C8H6ClN3O2 (space group P-1) by ML-r2SCAN+rVV10 → electron density-of-states effective mass 6.9 m_e
Sr$_3$Mn$_2$Sn$_4$ (space group C2/m) by ML-r²SCAN → reflectance at a wavelength of 650 nm 47.3 %
Fe$_3$MgPt$_8$ (space group R3m) by ML-r²SCAN → ε$_2$^inter(3 eV) 14.2
SrAg(CrO4)2 (space group P-1) by ML-r2SCAN shifted to the HSE06 gap → static index of refraction (electronic only) 2.34
NiGaF5 (space group Pnna) by ML-r2SCAN+U shifted to the HSE06 gap → real part of the complex refractive index at 589 nm 1.49
Cu$_2$RhSn (space group Fm$\bar{3}$m), neutral copper monovacancy, Cu-rich limit by ML-r²SCAN → unrelaxed defect formation energy 0.468 eV
CNb$_3$O$_6$ (space group P6$_3$/mcm) by ML-r²SCAN → imaginary part of the dielectric constant at a wavelength of 633 nm 1.5
Ir2ZrB (space group Cmcm) by ML-r²SCAN → C66 121.8 GPa
C$_2$H$_4$Cl$_8$O$_2$K$_2$ (space group P31m) by ML-r2SCAN+rVV10 → E$_{coh}$ 3.34 eV per atom
K$_2$MgO$_2$ (space group Ibam) by ML-r2SCAN+rVV10 → F$_{vib}$(200 K) 31.1 meV per atom
Be$_3$TeS$_2$ (space group P$\bar{3}$m1) by ML-r2SCAN+rVV10 and r2SCAN → maximum polar-mode LO frequency ω$_{LO}$ 631 cm⁻¹
Mg2AlGeAs (space group P21/m) by ML-r²SCAN → predicted band-gap deformation potential dE_g/d ln V 0.10 eV
Ni3Nb2TaMgGd (space group Pm-3m) by ML-r²SCAN → θ$_D$ 325 K
ZnCrTeO6 (space group P-31c) by ML-r²SCAN → energy of zero-point lattice vibrations 73.2 meV per atom
IrPdGa (space group Imma) by ML-r²SCAN → average sound velocity 2.60 km/s
Cs$_2$Cr$_2$O$_7$ (space group C2/c) by ML-r²SCAN → specific isochoric heat capacity c$_v$ at T = 298 K 0.426 J g⁻¹ K⁻¹
LaSrCaZr (space group P4mm) by ML-r²SCAN → best-axis ρλ 26.5 ×10⁻¹⁶ Ω m²
Sr4Ga2Mo2O13 (space group P4cc) by ML-r2SCAN + spin-orbit coupling → r2SCAN gap with SOC 1.98 eV
La$_2$AuSn$_2$ (space group C2/m) by ML-r2SCAN+rVV10 → average sound velocity 2.28 km/s
Hf2Pd5Pt5 (space group C2/m) by ML-r²SCAN → ρλ 15.9 ×10⁻¹⁶ Ω m²
Hf$_2$Mn$_4$AgPd$_5$Au$_2$ (space group F$\bar{4}$3m) by ML-r²SCAN → ε$_2$^inter(2 eV) 13.3
Sr$_3$CaMg$_{10}$Hg$_2$ (space group P$\bar{6}$m2) by ML-r²SCAN → imaginary part of the dielectric constant at a wavelength of 633 nm 10.2
Ca9Y7V9Mo3O48 (space group P4/mmm) by ML-r²SCAN → Fermi-surface rms average of v$_F$ 1.58 ×10⁵ m/s
Au$_2$Pt$_4$Ga$_3$In (space group C2) by ML-r²SCAN → best-axis ρλ 14.4 ×10⁻¹⁶ Ω m²